Surrogate-model predictions

{"formula": "α-Al2O3", "case": "Be on Al's site next to Ca on Al's site", "xc": "estimated HSE06", "binding energy with the Fermi level at mid-gap [eV]": -0.29}
{"formula": "monoclinic HfO2", "case": "N at an O site next to a Sn atom occupying a Hf site", "xc": "estimated HSE06", "binding energy (attraction positive) for N_O(-1) + Sn_Hf(-2) → N_O–Sn_Hf(-3) [eV]": -0.6}
{"formula": "wurtzite GaN", "case": "nearest-neighbor pair of a N interstitial and a Be interstitial", "xc": "estimated HSE06", "binding energy evaluated at the valence band's top [eV]": -1.2}
{"formula": "diamond cubic Si", "case": "interstitial H next to interstitial Mn", "xc": "estimated HSE06", "binding energy with the Fermi level at the conduction band's bottom [eV]": 1.72}
{"formula": "4H-SiC", "sg": "P6_3mc, #186", "case": "interstitial Cu complexed with vanadium on the Si site", "xc": "surrogate HSE06", "binding energy Eb (EF at midgap, positive = bound) [eV]": 0.9}